- Mo₂C(111) (Pbcn) on top of IrO₂(100) (P4₂/mnm): ML-r2SCAN+rVV10 contact potential difference (CPD) -2.14 eV
- Fd-3m PrMg2(111) on Fm-3m TiN(100): ML-r2SCAN+rVV10 contact potential difference (CPD) 0.49 eV
- Cmcm V2B3(111) on R-3m Ti5Al2C3(0001), fit 2: ML-r2SCAN+rVV10 contact potential difference (CPD) 0.02 eV
- CoGe(100) (C2/m) on top of Co₂Si(100) (Pnma): ML-r2SCAN+rVV10 contact potential difference (CPD) 0.52 eV
- RuAl(110) (Pm-3m) on top of Fe₃Al(110) (Fm-3m): ML-r2SCAN+rVV10 contact potential difference (CPD) -0.01 eV
- ZrC(100) (Fm-3m) on top of Hf₂Ge(112) (I4/mcm): ML-r2SCAN+rVV10 contact potential difference (CPD) 0.36 eV
- Fm-3m LaS(100) on Pnma TiSi(110), fit 2: ML-r2SCAN+rVV10 contact potential difference (CPD) -2.02 eV
- Fm-3m PaAs(100) on I4/mcm Ta2Ni(211): ML-r2SCAN+rVV10 contact potential difference (CPD) -1.16 eV
- Pm-3m LaPd3(110) on I41/amd Mo2N(001): ML-r2SCAN+rVV10 contact potential difference (CPD) 0.40 eV
- IrO₂(100) (P4₂/mnm) on top of WC(10-10) (P-6m2): ML-r2SCAN+rVV10 contact potential difference (CPD) 0.62 eV
- Ti₂GaN(0001) (P6₃/mmc) on top of YPt₂(100) (Fd-3m): ML-r2SCAN+rVV10 contact potential difference (CPD) 0.43 eV
- Fm-3m Pb(100) on P6/mmm YSi2(10-11), fit 4: ML-r2SCAN+rVV10 contact potential difference (CPD) -0.24 eV
- MoB₂(10-14) (R-3m) on top of CuAl₂(101) (I4/mcm): ML-r2SCAN+rVV10 contact potential difference (CPD) 0.13 eV
- Na(110) (Im-3m) on top of Mg(0001) (P6₃/mmc): ML-r2SCAN+rVV10 contact potential difference (CPD) -0.93 eV
- Li(110) (Im-3m) on top of TaRh₃(110) (Pm-3m): ML-r2SCAN+rVV10 contact potential difference (CPD) -1.05 eV
- CoGe(100) (C2/m) on top of SrPd₂(111) (Fd-3m): ML-r2SCAN+rVV10 contact potential difference (CPD) 1.82 eV